Machine-learning estimates (not calculations)

With ML-r2SCAN meta-GGA, we obtain for Sc3Co6P5 (Pmmn) a G of 113 GPa.
With ML-r2SCAN+rVV10, we obtain for Zn2SbF (I41/amd, No. 141) a G of 18.8 GPa.
Calculations on Lu8TlBi7Te8 (I-4m2, No. 119) with ML-r2SCAN+rVV10 yield a G of 30.4 GPa.
Calculations on C3H10NO5P (P21/c, No. 14) with ML-r2SCAN meta-GGA yield a G of 10.4 GPa.